Predictions of a model fitted to DFT for real and hypothetical materials

According to ML-r2SCAN, Ti2HfN3 [Pnma] has a small-sphere absorption in water over the 700–1350 nm range of 2.05 μm²/μm³.